Estimated by a model fitted to DFT

La(111) coating on WO2(111) / estimated r²SCAN+rVV10 (remark: this method has passed no lab check, and failed one on pairs that react) / W_sep: 2.19 J/m^2
cubic LaSb(100)/cubic ErSb(100) stack / estimated r²SCAN+rVV10 / W_sep: 0.91 J/m^2
fcc Co(100)/rhombohedral Ga2O3(0001) stack / estimated r²SCAN+rVV10 (remark: this method failed a lab check: work of separation) / W_sep: 1.6 J/m^2
cubic Na2S(110)/cubic Si(110) stack / estimated r²SCAN+rVV10 / W_sep: 0.96 J/m^2
orthorhombic BaCl2(001)/orthorhombic SrCaSi(001) stack / estimated r²SCAN+rVV10 / W_sep: 0.99 J/m^2
cubic TiRu(110)/monoclinic Ta2Se3(10-1) stack / estimated r²SCAN+rVV10 / W_sep: 1.92 J/m^2
413 MAX phase AlTi4N3(0001)/orthorhombic PbBr2(001) stack / estimated r²SCAN+rVV10 (remark: this method failed a lab check: work of separation) / W_sep: 1.97 J/m^2
fcc Co(110)/cubic LaS(100) stack / estimated r²SCAN+rVV10 / W_sep: 1.95 J/m^2
P63/m Ti3Se4(10-10) on C2/m NbAs2(20-1) / estimated r²SCAN+rVV10 / W_sep: 1.54 J/m^2
Pm-3m CuAu3(100) on Pmn21 Cu2MgSiSe4(010) / estimated r²SCAN+rVV10 (remark: this method failed a lab check: work of separation) / W_sep: 1.14 J/m^2
fcc Al(111)/palmierite-type Ba3P2O8(0001) stack / estimated r²SCAN+rVV10 (remark: this method failed a lab check: work of separation) / W_sep: 0.32 J/m^2
Pm-3m TmTl(110) on R-3m RbLaS2(10-14) / estimated r²SCAN+rVV10 (remark: this method failed a lab check: work of separation) / W_sep: 0.85 J/m^2
fcc Al(100)/α-GaGeTe(0001) stack / estimated r²SCAN+rVV10 (remark: this method failed a lab check: work of separation) / W_sep: 0.26 J/m^2
cubic MgRh2O4(100)/cubic InP(100) stack / estimated r²SCAN+rVV10 / W_sep: 3.14 J/m^2
FeB-type ZrGe(001)/orthorhombic PtGe(011) stack / estimated r²SCAN+rVV10 / W_sep: 1.95 J/m^2
Im-3m W(110) on R-3m B13C2(01-12) / estimated r²SCAN+rVV10 / W_sep: 5.36 J/m^2
cubic SrTl(111)/tetragonal Ba3SiO5(110) stack / estimated r²SCAN+rVV10 (remark: this method failed a lab check: work of separation) / W_sep: 1.2 J/m^2
cubic TiIr3(110)/orthorhombic GeSe(001) stack / estimated r²SCAN+rVV10 (remark: this method failed a lab check: work of separation) / W_sep: 2.75 J/m^2
orthorhombic SrNbO3(010)/orthorhombic Ru2Si(001) stack / estimated r²SCAN+rVV10 / W_sep: 2.79 J/m^2
cubic CoSi(110)/cubic HfO2(110) stack / estimated r²SCAN+rVV10 (remark: this method failed a lab check: work of separation) / W_sep: 1.49 J/m^2
R-3m Sb2Te3(0001) on P-1 HfZrO4(001) [baddeleyite (001)] / estimated r²SCAN+rVV10 / W_sep: 0.35 J/m^2
trigonal CaZn2P2(10-11)/orthorhombic LaAsTe(001) stack / estimated r²SCAN+rVV10 / W_sep: 0.86 J/m^2
Cd(0001) on Sc2Si2O7(110) (thortveitite structure) / estimated r²SCAN+rVV10 (remark: this method failed a lab check: a work of adhesion's change between two substrates) / W_sep: 0.45 J/m^2
orthorhombic ZrSi(111)/marcasite-type NiSb2(010) stack / estimated r²SCAN+rVV10 / W_sep: 1.56 J/m^2